Machine-learning estimates, not calculations

* SrCl2(111)/BaMg2P2(0001): estimated r2SCAN+rVV10 work of separation 0.3 J m⁻²
* NiSb2(010)/LuMg(100): estimated r2SCAN+rVV10 work of separation 2.4 J m⁻²
* Fd-3m ZnAl2O4(110) on P-4m2 AlInAs2(100) [zincblende (110)]: estimated r2SCAN+rVV10 work of separation 1.7 J m⁻²
* R3m GeTe(11-20) on Fm-3m Rb2Te(110): estimated r2SCAN+rVV10 work of separation 0.5 J m⁻²
* P-6m2 ZrTe(11-20) on I41/amd TiO2(101): estimated r2SCAN+rVV10 (remark: this method failed a lab check: work of separation) work of separation 1.2 J m⁻²
* Rh(111)/CdAs2O6(10-12): estimated r2SCAN+rVV10 (remark: this method failed a lab check: work of separation) work of separation 1.6 J m⁻²
* V2C(110)/Ni3S2(21-31): estimated r2SCAN+rVV10 work of separation 4.1 J m⁻²
* bcc W(110)/ZrNi3(10-10): estimated r2SCAN+rVV10 work of separation 5.1 J m⁻²
* V3Sn(100)/PdTe2(0001): estimated r2SCAN+rVV10 work of separation 2.4 J m⁻²
* Ti2AlC(0001)/MgCN2(11-20): estimated r2SCAN+rVV10 (remark: this method failed a lab check: work of separation) work of separation 2.2 J m⁻²
* TiO(001)/CaMg2Sb2(0001): estimated r2SCAN+rVV10 (remark: this method failed a lab check: work of separation) work of separation 1.2 J m⁻²
* I-42d ZnSnAs2(110) on Fm-3m Rb2TeCl6(110): estimated r2SCAN+rVV10 work of separation 0.5 J m⁻²
* NdHg(110)/HfIr3(100): estimated r2SCAN+rVV10 work of separation 3.7 J m⁻²
* InAs(110)/IrF3(10-14): estimated r2SCAN+rVV10 work of separation 2.3 J m⁻²
* LuPd(100)/Na2S(110): estimated r2SCAN+rVV10 (remark: this method failed a lab check: work of separation) work of separation 1 J m⁻²
* Ti(0001)/WSe2(0001): estimated r2SCAN+rVV10 (remark: this method failed a lab check: work of separation) work of separation 1.5 J m⁻²